formula; space group; functional; ionic permittivity
AgPS; #62; ML-r2SCAN meta-GGA; 1.8
SrSc2O4; #166; ML-r²SCAN and r²SCAN+rVV10; 15
Rb3Bi2Cl9; #164; ML-r²SCAN and r²SCAN+rVV10; 8
Li2Mg6VNiO10; #1; ML-r2SCAN meta-GGA; 11
BeZnSi2As4; #82; ML-r2SCAN meta-GGA; 1.3
Y2Ag3BiSe6; P-1; ML-r2SCAN meta-GGA; 22
CaAs2O4; #5; ML-r²SCAN and r²SCAN+rVV10; 4.0
Hf4MgCrCoP6O27; #8; ML-r²SCAN+U and HSE06; 6
CaMnO(BO3); #62; ML-r²SCAN+U and HSE06; 7
Mg2Al3MoS8; #166; ML-r²SCAN and r²SCAN+rVV10; 4.2
SrZrTeO6; #163; ML-r2SCAN meta-GGA; 8
InSi3N5; P212121; ML-r2SCAN meta-GGA; 6
Mg7NiO8; #123; ML-PBEsol+U; 7
KNbPdO4; Imma; ML-r²SCAN+U and HSE06; 9
LaYSe2F2; P4mm; ML-r2SCAN meta-GGA; 12
K14Mn4Cu12Br2O19; P21/c; ML-r²SCAN+U; 5
CuRhGeS4; Imma; ML-r2SCAN meta-GGA; 3.0
Sr2YInO5; #36; ML-r2SCAN meta-GGA; 12
K2PbNpO6; #225; ML-r2SCAN meta-GGA; 14
AlInNi2Br2O4; R32; ML-r²SCAN+U and HSE06; 4.1
Mg2SiSe4; I-42m; ML-r²SCAN and HSE06; 2.3
Ta8Ni7Mo2O29; #12; ML-r²SCAN+U and HSE06; 14
SrAlO(BO3); #62; ML-r²SCAN+U and HSE06; 5
CaZn2F6; #162; ML-r²SCAN+U and HSE06; 5
RbTiIO6; P-1; ML-r2SCAN meta-GGA; 8
Y2VO4(PO4); #119; ML-r2SCAN meta-GGA; 6
AgMnNa2H8; #162; ML-r²SCAN+U and HSE06; 5
PdMnF6; R-3; ML-r²SCAN and HSE06; 2.5
Sm2PtMnO6; #14; ML-r²SCAN+U and HSE06; 11
BaBi2O4; #80; ML-r2SCAN meta-GGA; 14
Li3Cd4Mo4F24; #68; ML-r²SCAN+U and HSE06; 3.8
Ba5(PO4)3Br; P63/m; ML-r2SCAN meta-GGA; 7